Estimates, from a fitted model

# ML-estimated incompressibility [gigapascals]; ML-estimated melting point [K]; ML-estimated θ_D [kelvin]; ML-estimated thermal conductivity κ [W m⁻¹ K⁻¹]
SmReO3 (Pnma, #62) = 181 2100 390 3.2
Ba4B23 = 150 2600 779 27
CdRh2Se4 = 96 1400 220 3.6
AlAsCa2O3Zn = 98 1900 455 2.9
InCeFe5 = 105 1400 304 9
In2Sn2O7 = 202 1900 474 4.4
CaAlNi = 66 1200 360 31
Ru3C = 309 1900 452 20
Ba6HfPt3Se11 = 45.7 1600 188 0.72
Mn3Si7 = 153 1500 709 9